{"formula": "Sc5Y4Se", "sg": "I4/mmm", "xc": "ML-r2SCAN meta-GGA", "bulk modulus [GPa]": 51.4}